Output of a DFT surrogate for possibly hypothetical materials (not simulated directly):

At the ML-r²SCAN level, the (001) surface of Ag2ScInHf2Se8 (P2221) shows an ionization energy of 5.87 eV.
According to ML-r2SCAN+rVV10, the (001) facet of monoclinic GeSe<sub>2</sub> (P2<sub>1</sub>/c) has an ionization energy of 6.10 eV.
According to ML-r2SCAN+rVV10, the (321) facet of tetragonal AgB<sub>3</sub>P<sub>2</sub>Sr (I-42m) has an ionization energy of 3.97 eV.
At the ML-r²SCAN level, the (021) surface of LaSc3N4 (Cc) shows an ionization energy of 2.91 eV.
According to ML-r2SCAN+rVV10, the (10-1) facet of monoclinic CdSbSr (C2/m) has an ionization energy of 3.63 eV.
According to ML-r2SCAN+rVV10, the (0001) facet of rhombohedral Cl<sub>7</sub>CsHgNaSb (R32) has an ionization energy of 5.87 eV.
According to ML-r2SCAN+rVV10, the (110) facet of tetragonal GeLi<sub>2</sub>Se<sub>4</sub>Sr (I-42m) has an ionization energy of 5.01 eV.
At the ML-r²SCAN level, the (100) facet of orthorhombic AsB<sub>4</sub>F<sub>9</sub> (Pnma) shows an ionization energy of 8.11 eV.
According to ML-r²SCAN, the (100) facet of orthorhombic BaGeSr (Pnma) has an ionization energy of 1.90 eV.
According to ML-r2SCAN+rVV10, the (010) facet of orthorhombic BiFr<sub>3</sub>KNi<sub>2</sub>Sb<sub>3</sub> (Pmn2<sub>1</sub>) has an ionization energy of 1.93 eV.
According to ML-r²SCAN, the (10-1) facet of monoclinic BaMg<sub>2</sub>O<sub>9</sub>Si<sub>3</sub> (C2/c) has an ionization energy of 6.76 eV.
According to ML-r2SCAN+rVV10, the (10-14) facet of rhombohedral Ca<sub>3</sub>NpO<sub>6</sub> (R-3) has an ionization energy of 4.13 eV.
At the ML-r²SCAN level, the (101) surface of MgHfN2 (Pnma) shows an ionization energy of 4.14 eV.
At the ML-r²SCAN level, the (11-20) facet of trigonal HInSiSr (P3m1) shows an ionization energy of 4.03 eV.
According to ML-r2SCAN+rVV10, the (102) surface of Ba2SiS4 (P-42c) has an ionization energy of 4.78 eV.
According to ML-r2SCAN+rVV10, the (11-20) surface of K4CdF6 (R-3c) has an ionization energy of 6.27 eV.
At the ML-r2SCAN+U level, the (10-14) facet of rhombohedral CaMnO<sub>2</sub> (R-3m) shows an ionization energy of 3.52 eV.
According to ML-r²SCAN, the (10-1) facet of triclinic Ag<sub>2</sub>Cl<sub>6</sub>Ga<sub>2</sub>Hg<sub>3</sub>S<sub>2</sub> (P-1) has an ionization energy of 6.47 eV.
At the ML-r2SCAN+rVV10 level, the (112) facet of tetragonal AlGaSb<sub>2</sub> (P-4m2) shows an ionization energy of 4.90 eV.
According to ML-r2SCAN+rVV10, the (001) facet of monoclinic O<sub>3</sub>Y<sub>2</sub> (C2/m) has an ionization energy of 6.33 eV.
According to ML-r²SCAN, the (001) facet of tetragonal Cl<sub>2</sub>Tl (I4<sub>1</sub>/a) has an ionization energy of 7.64 eV.
At the ML-r2SCAN+rVV10 level, the (10-10) facet of rhombohedral Cl<sub>12</sub>Fr<sub>4</sub>MgSr<sub>3</sub> (R-3c) shows an ionization energy of 6.44 eV.
According to ML-r2SCAN+rVV10, the (210) facet of orthorhombic As<sub>2</sub>Ge<sub>2</sub>S<sub>7</sub> (Pmm2) has an ionization energy of 6.02 eV.
According to ML-r²SCAN, the (11-1) surface of Sc7WO12 (C2/c) has an ionization energy of 3.65 eV.